Learned estimates of DFT results for possibly hypothetical materials:

We ran ML-r2SCAN meta-GGA on Mo2CoSi6 in No. 55 and found that its reflectivity at 550 nm is 45 %.
When SrMnRhSi2 in No. 119 is calculated with ML-r2SCAN meta-GGA, the reflectivity at 550 nm is 46 %.
We ran ML-r2SCAN meta-GGA on Y6Mg52ZrPdRh in No. 160 and found that its reflectivity at 550 nm is 72 %.
We ran ML-r2SCAN meta-GGA on Ca2Pd6Sb in No. 164 and found that its reflectivity at 550 nm is 54 %.